Rb2GdYS4 (R-3m), (0001) surface by ML-r2SCAN → ionization energy 1.86 eV